ML estimates for real and hypothetical materials.

ML-RPBE run on triclinic Y-Co-Ag compound Y₃CoAg(1 1 3̄) slab (P1̄) finished: RPBE adsorption energy of N = -1.99 eV
ML-RPBE run on Dy2Pd2Sn (C2/c), (111) surface finished: RPBE adsorption energy of N = -0.63 eV